# ML estimates for materials that may not exist (not calculations)

With ML-r2SCAN+rVV10, we obtain for the HfN(100)/1L-PbI2 junction a work of separation without relaxation of 1.74 J m-2.
With ML-r2SCAN+rVV10, we obtain for the Rh(111)/1L-WSi2N4 junction a work of separation without relaxation of 0.54 J m-2.
With ML-r2SCAN+rVV10, we obtain for the CuZn(110)/1L-PtS2 junction a work of separation without relaxation of 0.99 J m-2.
Calculations on the TiTe2/1L-GaTe junction with ML-r2SCAN+rVV10 yield a work of separation without relaxation of 0.24 J m-2.